Approximate values from a learned model (not calculations).

Crystal, Space group, Theory, Effective mass of holes [m₀]
orthorhombic Sn2(PO4)Cl, Ama2, ML-r²SCAN+rVV10, 0.83
trigonal HgCd2F6, P3112, ML-r²SCAN+rVV10, 4.8
Er3Si3O10F, P21/c, ML-DFT (r2SCAN), 7.5
triclinic C7H6BAgO2, P-1, ML-r²SCAN+rVV10, 4.3
orthorhombic In2TiF11, Ibam, ML-DFT (r2SCAN), 9.8
triclinic Y11GaW12O48, P1, ML-r²SCAN+U, 12.0
AcTa3O9, R-3m, ML-DFT (r2SCAN), 2.13
cubic H12C2S9N2O9, Pm-3m, ML-r²SCAN+rVV10, 8.7
triclinic PdSn5Se6, P-1, ML-r²SCAN+rVV10, 0.42
monoclinic CsBe2Cl5, C2, ML-r²SCAN+rVV10, 6.5
triclinic BaAlTi5O2N7, P1, ML-DFT (r2SCAN), 2.45
orthorhombic Rb4OBrCl, Cmcm, ML-r²SCAN+rVV10, 1.63
monoclinic Rb2NpI2Cl4, C2/m, ML-r²SCAN+rVV10, 4.6
rhombohedral CaSnB2WO9, R-3, ML-DFT (r2SCAN), 5.5
tetragonal Tl3Mn2Br2Cl5, I4/mmm, ML-r²SCAN+U+rVV10, 2.53
trigonal RbNaZrCl6, P-31c, ML-r²SCAN+rVV10, 18.4